Learned estimates of DFT results for known or invented materials (not calculations):

Ga0.25Al0.75As/AlP0.1875As0.8125 heterojunction, pseudomorphic on GaAs(001); ML-HSE06+SOC (remark: this method failed a lab check); valence-band offset (first layer minus the second layer): 0.2 eV
Rh/Sn0.09375Ge0.90625 heterojunction, pseudomorphic on Ge(001); ML-HSE06+SOC (remark: this method failed a lab check); valence-band offset (first layer minus the second layer): -0.9 eV
Si/Si0.75Ge0.25 on AlAs0.25P0.75(001); ML-HSE06+SOC (remark: this method failed a lab check); valence-band offset (first layer minus the second layer): -0.1 eV
In0.5Al0.125Ga0.375As/Mg0.8125Cd0.1875Se heterojunction, pseudomorphic on InP(001); ML-HSE06+SOC (remark: this method failed a lab check); valence-band offset (first layer minus the second layer): 1.5 eV
Al0.875In0.125As/Ga0.5625In0.4375P heterojunction, pseudomorphic on AlP(110); ML-HSE06+SOC (remark: this method failed a lab check); valence-band offset (first layer minus the second layer): 0.1 eV
GaP0.0625As0.9375/InP heterojunction, pseudomorphic on InP(001); ML-HSE06+SOC (remark: this method failed a lab check); valence-band offset (first layer minus the second layer): 0.6 eV
Ga0.6875In0.3125As/In0.25Ga0.75As0.3125P0.6875 heterojunction, pseudomorphic on AlP(001); ML-HSE06+SOC (remark: this method failed a lab check); valence-band offset (first layer minus the second layer): 0.5 eV
In0.625Al0.375As/In0.5Ga0.5As on InAs0.6875P0.3125(001); ML-HSE06+SOC (remark: this method failed a lab check); valence-band offset (first layer minus the second layer): -0.2 eV
InP/MgS heterojunction, pseudomorphic on GaAs(110); ML-HSE06+SOC (remark: this method failed a lab check); valence-band offset (first layer minus the second layer): 2.3 eV
GaP0.0625As0.9375/In0.3125Al0.6875As0.625P0.375 heterojunction, pseudomorphic on GaAs(001); ML-HSE06+SOC (remark: this method failed a lab check); valence-band offset (first layer minus the second layer): 0.4 eV
GaAs/In0.6875Al0.3125As0.4375P0.5625 on Ge0.875Sn0.125(110); ML-HSE06+SOC (remark: this method failed a lab check); valence-band offset (first layer minus the second layer): 0.4 eV
AlP0.8125As0.1875/Al0.3125Ga0.6875As0.5P0.5 heterojunction, pseudomorphic on Ge(110); ML-HSE06+SOC (remark: this method failed a lab check); valence-band offset (first layer minus the second layer): -0.5 eV
Al0.125Ga0.875As0.5Sb0.5/Ga0.25In0.75P heterojunction, pseudomorphic on In0.375Al0.625As(001); ML-HSE06+SOC (remark: this method failed a lab check); valence-band offset (first layer minus the second layer): 0.8 eV
In0.5Al0.125Ga0.375P/Al0.9375Ga0.0625As0.9375Sb0.0625 heterojunction, pseudomorphic on GaAs(110); ML-HSE06+SOC (remark: this method failed a lab check); valence-band offset (first layer minus the second layer): -0.2 eV
ZnSe/AlAs0.6875P0.0625Sb0.25 heterojunction, pseudomorphic on GaAs(001); ML-HSE06+SOC (remark: this method failed a lab check); valence-band offset (first layer minus the second layer): -1.0 eV
In0.9375Al0.0625Sb/In0.875Ga0.125Sb on AlAs0.25Sb0.75(110); ML-HSE06+SOC (remark: this method failed a lab check); valence-band offset (first layer minus the second layer): 0.0 eV
In0.3125Al0.4375Ga0.25N/Mg0.25Cd0.25Zn0.5O on AlN(0001); ML-HSE06+SOC (remark: this method failed a lab check); valence-band offset (first layer minus the second layer): 0.2 eV
AlP0.8125As0.1875/Al0.75Ga0.25As0.5625P0.4375 heterojunction, pseudomorphic on In0.4375Ga0.5625P(001); ML-HSE06+SOC (remark: this method failed a lab check); valence-band offset (first layer minus the second layer): -0.3 eV
Zn0.6875Hg0.3125Se/Al0.625In0.375P heterojunction, pseudomorphic on InP(001); ML-HSE06+SOC (remark: this method failed a lab check); valence-band offset (first layer minus the second layer): 0.0 eV
In0.125Ga0.875As0.1875Sb0.8125/Zn0.375Cd0.25Mg0.375Se heterojunction, pseudomorphic on Zn0.375Cd0.625Se(001); ML-HSE06+SOC (remark: this method failed a lab check); valence-band offset (first layer minus the second layer): 1.9 eV
MgSe/AlP heterojunction, pseudomorphic on GaAs(001); ML-HSE06+SOC (remark: this method failed a lab check); valence-band offset (first layer minus the second layer): -1.0 eV
InP0.8125As0.1875/GaSb0.5As0.5 heterojunction, pseudomorphic on GaAs(001); ML-HSE06+SOC (remark: this method failed a lab check); valence-band offset (first layer minus the second layer): -0.8 eV
Zn0.4375Cd0.5625Se/Cd0.9375Mg0.0625S0.9375Te0.0625 on InP(001); ML-HSE06+SOC (remark: this method failed a lab check); valence-band offset (first layer minus the second layer): 0.3 eV
In0.9375Al0.0625As0.125P0.875/Al0.3125In0.6875As heterojunction, pseudomorphic on GaSb(001); ML-HSE06+SOC (remark: this method failed a lab check); valence-band offset (first layer minus the second layer): -0.1 eV
MgTe0.8125Se0.1875/Cd0.625Zn0.375Te heterojunction, pseudomorphic on CdTe(110); ML-HSE06+SOC (remark: this method failed a lab check); valence-band offset (first layer minus the second layer): -0.8 eV
CdTe0.0625Se0.9375/In0.5Al0.125Ga0.375As heterojunction, pseudomorphic on GaSb(001); ML-HSE06+SOC (remark: this method failed a lab check); valence-band offset (first layer minus the second layer): -0.8 eV
Ge0.84375Si0.15625/MgSe0.0625S0.9375 heterojunction, pseudomorphic on Ge(110); ML-HSE06+SOC (remark: this method failed a lab check); valence-band offset (first layer minus the second layer): 2.5 eV
Ga0.5625In0.4375Sb/In0.0625Al0.625Ga0.3125Sb heterojunction, pseudomorphic on In0.625Al0.375As(001); ML-HSE06+SOC (remark: this method failed a lab check); valence-band offset (first layer minus the second layer): 0.4 eV
In0.25Al0.4375Ga0.3125N/Al0.9375In0.0625N heterojunction, pseudomorphic on GaN(0001); ML-HSE06+SOC (remark: this method failed a lab check); valence-band offset (first layer minus the second layer): 0.5 eV
GaP0.375Sb0.625/Al0.5In0.5As0.125Sb0.875 on InP(001); ML-HSE06+SOC (remark: this method failed a lab check); valence-band offset (first layer minus the second layer): -0.3 eV
InAs0.5P0.5/Ge0.875Sn0.125 on InP(001); ML-HSE06+SOC (remark: this method failed a lab check); valence-band offset (first layer minus the second layer): -0.7 eV
Si0.25Ge0.75/Si0.21875Ge0.65625Sn0.125 on Si0.78125Ge0.21875(001); ML-HSE06+SOC (remark: this method failed a lab check); valence-band offset (first layer minus the second layer): -0.3 eV